A fitted model's guesses (not first-principles results)

1. Ni-Ti-B amorphous alloy (30 at.% Ti and 20 at.% B, balance Ni): ML-DFT-r2SCAN (remark: a learned potential made the glass) ρ 6.80 g/cm³
2. a-Se0.81As0.08In0.06Te0.05: ML-r2SCAN+rVV10 (remark: a learned potential made the glass) ρ 4.56 g/cm³